Neither calculated nor measured, every value below is a machine-learned model's estimate of what the named method would find. Some random noise has been added.

With exchange and correlation described by ML-r2SCAN+rVV10, the work of separation (relaxed, with the impurity staying on whichever surface gives the lower energy) for the Au (001)/Si-terminated CoSi (111) (FeSi structure) junction incorporating 11.3 atoms of Cl per square nanometre (remark: this method has passed no lab check, and failed one on pairs that react) is 0.9 J m⁻².
In ML-r2SCAN+rVV10, the work of separation associated with a layer of Pd (111) on a substrate of Y2SiO5 (001) (X2 oxyorthosilicate structure) with 1/4 ML of O sandwiched between them (remark: this method failed a lab check: a work of adhesion's change between two substrates) is 1.1 J m⁻².
The table lists the ML-r2SCAN meta-GGA relaxed separation work for an overlayer of Au (001) on ZnF2 (110) (rutile structure) with a sheet density of 3.9e14 Mg atoms per cm² at the buried interface (remark: not checked against measurements) as 0.8 J m⁻².
Our ML-r2SCAN meta-GGA estimate of the relaxed separation work for Sb (0001) bonded to Ta-terminated Ta2N (10-11) (ε-Fe2N structure) with S at an areal density of 5.6 nm^-2 in between (remark: not checked against measurements) is 0.1 J m⁻².
The table lists the ML-r2SCAN+rVV10 work of separation (relaxed separated slabs minus the joined interface, per unit area, with the impurity on its preferred side) for the Ta (110)/LiYF4 (101) (scheelite structure) boundary decorated with H at 1/2 monolayer coverage (remark: this method failed a lab check: a work of adhesion's change between two substrates) as 0.5 J m⁻².
This section concerns Tl (0001)/TiC (001) (rock salt structure) with O at 10.0 atoms per nm² between film and substrate (remark: this method has passed no lab check, and failed one on pairs that react), whose interfacial work of separation in ML-r2SCAN+rVV10 is 0.8 J m⁻².
The ML-r2SCAN meta-GGA functional places the relaxed interfacial work of separation for the Ni (111)/ZrN (110) (rock salt structure) interface with 1.0e15 S atoms per square centimetre (remark: not checked against measurements) at 1.9 J m⁻².
We consider the Pt (111)/LiCl (110) (rock salt structure) junction incorporating P at 11.0 atoms per nm² (remark: this method failed a lab check: a work of adhesion's change between two substrates), for which the ML-r2SCAN+rVV10 relaxed interfacial work of separation is 0.4 J m⁻².
In this work, the work of separation after relaxation for an interface holding B at an areal density of 2.9 nm^-2 between Au (001) and Ga2O3 (010) (β-gallia structure) (remark: this method failed a lab check: a work of adhesion's change between two substrates) at the ML-r2SCAN+rVV10 level is 1.53 J m⁻².
ML-r2SCAN meta-GGA impurity-modified work of separation for the interface between Ag (001) and Ga2O3 (100) (β-gallia structure) containing Zr at a dose of 5.7e14 cm^-2 (remark: not checked against measurements): 1.42 J m⁻².
When the interface between Sb (0001) and SrF2 (111) (fluorite structure) containing Cr at 7.0 atoms per nm² (remark: not checked against measurements) is treated with ML-r2SCAN meta-GGA, the relaxed interfacial work of separation is 0.38 J m⁻².
Result for Ir (111) bonded to Na2O (111) (antifluorite structure) with 11.5 N atoms per square nanometre in between (remark: not checked against measurements), ML-r2SCAN meta-GGA level, work of separation: 0.0 J m⁻².
The ML-r2SCAN+rVV10 value of the work of adhesion (energy per area to part the interface into relaxed surfaces, leaving the impurity where the energy is lower) for NiAl (110)/Ti5Si3 (10-10) (Mn5Si3 structure) with B at 10.6 atoms per nm² between film and substrate (remark: this method has passed no lab check, and failed one on pairs that react) is about 3.1 J m⁻².
The ML-r2SCAN meta-GGA functional places the relaxed work of adhesion for the Sb (0001)/NiSi (011) (MnP structure) interface with 2.00 ML of Si (remark: not checked against measurements) at 0.29 J m⁻².
Going by ML-r2SCAN meta-GGA, the relaxed adhesion energy (work per area to split the interface, minimized over which surface keeps the impurity) for AgMg (110) on LaScO3 (100) (orthorhombic perovskite structure) with 1/2 ML of H between them (remark: not checked against measurements) should be 1.3 J m⁻².
Question: For the Rh (001)/HfO2 (001) (tetragonal zirconia structure) interface with 0.44 ML of N (remark: this method failed a lab check: a work of adhesion's change between two substrates), what is the relaxed work of separation (impurity left on the energetically preferred surface) in ML-r2SCAN+rVV10? Answer: 0.9 J m⁻².
With exchange and correlation described by ML-r2SCAN meta-GGA, the work of separation after relaxation for Ag (001)/PdCoO2 (01-12) (delafossite structure) with 4.6 atoms/nm² of O between film and substrate (remark: not checked against measurements) is 1.3 J m⁻².
The ML-r2SCAN+rVV10 prediction for the relaxed work of separation (cost per unit area of detaching the film, with the impurity on the more favourable face) of an overlayer of Au (111) on Ta3N5 (011) (pseudobrookite structure) with 7.1e14 Cl atoms per square centimetre at the buried interface (remark: this method failed its lab check) is 1.0 J m⁻².
